According to ML-r2SCAN+rVV10 with HSE06 band edges, the thallium(0001)–ML platinum diselenide interface (remark: this method failed a lab check) has an electron barrier of 0.59 eV.
At the ML-r2SCAN+rVV10 with HSE06 band edges level, the dicalcium nitride–ML α-In2Se3 (octahedral indium down) interface (remark: this method failed a lab check) shows an electron barrier of -0.22 eV.
At the ML-r2SCAN+rVV10 with HSE06 band edges level, the thallium(10-10)–ML zirconium trisulfide interface (remark: this method failed a lab check) shows an electron barrier of 0.05 eV.
According to ML-r2SCAN+rVV10 with HSE06 band edges, the silver(100)–ML gallium selenide interface (remark: this method failed a lab check) has an electron barrier of 0.60 eV.